Estimates, from a fitted model

For each compound: ML-estimated elastic constant C44 [GPa]; ML-estimated ΔH_f [eV/atom]
Ba4Ge23 | 28.9, -0.26
AuF8 | 4.15, -0.53
Co2S3 | 64, -0.53
PdN | 46.8, 0.27
Mg0.43Ca0.57O | 98, -3.19
SCl6 | 3.92, -0.29
Ba23Al23Ni54 (Pm-3m, cubic) | 13.0, -0.30
LiCu | 30.5, -0.05
Na0.55Li0.45 | 5.8, -0.02
LiBr0.9O0.1 | 20.8, -1.84
Zn0.66Cd0.34Te (F-43m, cubic) | 23.8, -0.55
Zr0.5Cr2.5 | 68, 0.01
K4TiSb4As8O34 | 29.7, -1.72
Zn2.43Fe0.47Ba0.12Al1.8216Ga0.1584Si3O12 | 76, -2.84
EuV2Ga20 | 39.7, -0.22
Cu0.018Ni0.982H2O2 | 33.2, -1.13